Surrogate-model predictions

At the ML-predicted r2SCAN+rVV10 level, P-6m2 WC(11-20) on Pnma LaInO3(110) (remark: this method failed a lab check: work of separation) shows an ideal work of separation of 2.8 J/m^2.

According to ML-predicted r2SCAN+rVV10, trigonal Ti₂O(10-10) on top of antiferroelectric PbZrO₃(011) (remark: this method failed a lab check: work of separation) has an ideal work of separation of 3.2 J/m^2.

According to ML-predicted r2SCAN+rVV10, Li(110)/InTaO₄(−111) (wolframite structure) (remark: this method failed a lab check: a work of adhesion's change between two substrates) has an ideal work of separation of 2.51 J/m^2.

According to ML-predicted r2SCAN+rVV10, hexagonal Mo₂GaC(10-12) on top of hexagonal close-packed Os(10-10) has an ideal work of separation of 4.29 J/m^2.